PuK2Cs3Cl9 (space group P-3m1, No. 164) was studied in ML-r2SCAN+rVV10, where its saturation magnetization equals 0.10 T.

KMo2P3O12 (space group R32, No. 155) was studied in ML-r2SCAN+U, where its saturation magnetization equals 0.04 T.

Co3PdPt4 (space group Im-3m, No. 229) was studied in ML-r²SCAN, where its saturation magnetization equals 0.84 T.

Within ML-r²SCAN, Ni6Nb5Si (space group P4/mmm, No. 123) is found to have a saturation magnetization of 0.07 T.

Within ML-r²SCAN, Ga3ZnMn2Zr (space group C2221, No. 20) is found to have a saturation magnetization of 0.02 T.

V6Sr11O26 (space group P-1, No. 2) was studied in ML-r2SCAN+U, where its saturation magnetization equals 0.00 T.

Within ML-r2SCAN+rVV10, NbAuCrS4 (space group P4/nmm, No. 129) is found to have a saturation magnetization of 0.01 T.

AuV3B2 (space group C2/m, No. 12) was studied in ML-r²SCAN, where its saturation magnetization equals 0.01 T.